# Output of a DFT surrogate (not calculations)

## In2Ag2Te3S (space group #5), tin-for-indium substitution (Sn_In)
ML-HSE06 results
remark: further charges may be stable
E(1+/0) - E_VBM: 1.0 eV

## Tl3Pt on amorphous HfSiO4
ML-r2SCAN results
remark: a learned potential made the glass
unrelaxed interfacial separation energy per unit area: 0.3 J m-2

## Hf0.5Zn0.5O1.09N0.27/4H-SiC interface
ML-r²SCAN with hybrid band edges results
remark: a learned potential made the glass; this method failed a lab check
electron barrier height: -0.3 eV

## Au2Rh2Ir4AgZr9 (space group #216)
ML-r2SCAN results
electrical resistivity at 300 K: 89 uOhm cm